Approximate values: calculated results with some random noise added.

The binding energy (positive if they attract) (between neutral defects) obtained with approximate HSE06 hybrid DFT for a titanium–hafnium defect pair (Ti_{Ga}–Hf_{Ga}) in β-Ga2O3 (C2/m, #12) is about 0.14 eV.
For the transition level above valence band (-2/-3) of C on Al's site next to Zn on Al's site in α-Al2O3 (R-3c) (remark: C_Al–Zn_Al(-3) has rearranged away from the named sites; the host may rearrange around C_Al–Zn_Al(-3)), approximate r2SCAN meta-GGA yields 4.80 eV.
[approximate r2SCAN meta-GGA] The segregation energy per defect for a (11-24) grain boundary in Ru with N in hole 2 is about -1.37 eV.
Applied to Ge on (001) Si with Ga substitution for either Ge or Si at the interface (impurity sheet density 1.69×10¹⁴ cm⁻²), approximate HSE06 hybrid DFT gives the partition energy (inside Ge less inside Si) as -0.61 eV.
When a vacancy–silicon defect pair (v_{Hf}–Si_{Hf}) in HfO4Si (I41/amd, #141) (remark: the host may rearrange around Si_Hf–v_Hf(+3); the host may rearrange around v_Hf(+2)) is treated with approximate HSE06 hybrid DFT, the binding energy (positive if they attract) (Si_Hf(+1) + v_Hf(+2) → Si_Hf–v_Hf(+3)) is 1.8 eV.
Applied to B on Ga's site next to a vacancy of Ga in wurtzite GaN (P63mc) (remark: B_Ga–v_Ga can rearrange into a lower defect), approximate HSE06 hybrid DFT gives the transition level below conduction band (+1/0) as about 2.92 eV.
Checked the approximate HSE06 + SOC hole barrier from the first layer into the second for InAs0.75P0.25/InAs on InAs0.5625P0.4375(110) and got 0.0 eV.
Within approximate r²SCAN (VASP, relaxed, k points: 4, spin orbit: False), the segregation energy from the bulk for Sb substituting for Si in atomic layer 1 of the interface between amorphous Ni0.50Si0.50 and Si (site 1, coordinated by 1 Ni and 3 Si, sample 4) comes to about -1.03 eV.
Using approximate HSE06 hybrid DFT, we find that the metastable transition level below conduction band (+1/0) for C on O's site next to Zr on In's site in bixbyite In2O3 (Ia-3) is 0.79 eV.
Method: approximate r²SCAN+rVV10 with HSE06 band edges; property: conduction offset (film less substrate); structure: the ZnS (100) [F-43m]/Ta3N5 (110) [Cmcm] interface; value: 1.57 eV.
Going by approximate HSE06 hybrid DFT, the segregation energy (from the interior of GaAs) for the AlAs/GaAs(001) heterostructure with an interfacial As atom replaced by N (impurity sheet density 1.56×10¹⁴ cm⁻²) should be -1.18 eV.
What does approximate r²SCAN with hybrid band edges give for the electron barrier of amorphous Nb2O5 on GaAs (remark: a learned potential made the glass; this method failed its lab check)? 0.79 eV.
Our approximate r2SCAN meta-GGA estimate of the metastable transition level above valence band (+1/0) for C on O's site next to Ca on Zr's site in monoclinic ZrO2 (P21/c) (remark: the host may rearrange around C_O–Ca_Zr(+1)) is 2.86 eV.
The table lists the approximate r2SCAN meta-GGA transition level above valence band (+1/0) for a nitrogen–indium defect pair (N_{i}–In_{Ga}) in hexagonal GaN as about 1.56 eV.
Method: approximate r2SCAN meta-GGA; property: segregation energy at the deepest site; structure: a solid solution of magnesium in cobalt at a temperature of 400 K; value: about -1.24 eV.
For a Σ3(112) grain boundary in W with H at interstitial sites 1 and 3, we find the approximate r2SCAN meta-GGA segregation energy per defect to be about -0.68 eV.
Going by approximate HSE06 + SOC, the electron barrier from the first layer into the second for Si0.875Sn0.125/Si0.5625Ge0.4375 on Ge(001) should be 0.17 eV.
